ML-r2SCAN+rVV10 gives a-In₀.₆₉Zn₀.₂₄Sn₀.₀₇O₁.₄₂ (remark: a learned potential made the glass) a per-atom formation energy of -1.7 eV per atom. ML-r2SCAN+rVV10 predicts that a-Ti₀.₄₄Hf₀.₃₂Nb₀.₂₄O₂.₁₂ (remark: a learned potential made the glass) has a per-atom formation energy of -3.3 eV per atom. ML-r2SCAN+rVV10 predicts that a-Si₀.₅₈Sb₀.₀₇Se₀.₃₅ (remark: a learned potential made the glass) has a per-atom formation energy of -0.1 eV per atom. ML-r2SCAN+rVV10 gives a-HfMgAlOxNy (Hf:Mg:Al = 71:16:13, O:N = 95:5) (remark: a learned potential made the glass) a per-atom formation energy of -3.5 eV per atom. ML-r2SCAN+rVV10 predicts that a-Zn₀.₃₂In₀.₃₂Ga₀.₂₅Sn₀.₁₁O₁.₃₉₅ (remark: a learned potential made the glass) has a per-atom formation energy of -1.8 eV per atom. ML-r2SCAN+rVV10 predicts that amorphous As20Si23Se57 (remark: a learned potential made the glass) has a per-atom formation energy of -0.3 eV per atom. ML-r2SCAN+rVV10 gives a-Zr₀.₅La₀.₂₆Ti₀.₂₄O₁.₈₇ (remark: a learned potential made the glass) a per-atom formation energy of -3.6 eV per atom. ML-r2SCAN+rVV10 gives amorphous W73Ni27 at 2.841 g/cm³ (remark: a learned potential made the glass) a per-atom formation energy of 0.5 eV per atom. ML-r2SCAN+rVV10 gives a-Al₀.₅Hf₀.₄La₀.₁O₁.₇ (remark: a learned potential made the glass) a per-atom formation energy of -3.5 eV per atom. ML-r2SCAN+rVV10 predicts that a-Ge₀.₃₅Sb₀.₄₈Te₀.₁₄Se₀.₀₃ (remark: a learned potential made the glass) has a per-atom formation energy of 0.1 eV per atom. ML-r2SCAN+rVV10 gives a-Sn₀.₈₆Ge₀.₁₄O₂ (remark: a learned potential made the glass) a per-atom formation energy of -1.7 eV per atom. ML-r2SCAN+rVV10 gives amorphous Ge58Hf33H9 at 2.291 g/cm³ (remark: a learned potential made the glass) a per-atom formation energy of -0.3 eV per atom. ML-r2SCAN+rVV10 predicts that amorphous Sn43Al36Si21 oxide (remark: a learned potential made the glass) has a per-atom formation energy of -2.4 eV per atom. ML-r2SCAN+rVV10 predicts that amorphous Ta49B23P21Si7 oxide (remark: a learned potential made the glass) has a per-atom formation energy of -2.8 eV per atom. ML-r2SCAN+rVV10 gives amorphous Hf59Ta30Si11 oxide (remark: a learned potential made the glass) a per-atom formation energy of -3.4 eV per atom. ML-r2SCAN+rVV10 gives a-Si–B–C–N (54 at.% Si, 12 at.% B, 27 at.% C and 7 at.% N, 2.854 g/cm3) (remark: a learned potential made the glass) a per-atom formation energy of 0.1 eV per atom.